KTl2IrCl6 (space group P-3m1) by ML-r2SCAN+rVV10 → average electron effective mass 1.07 m₀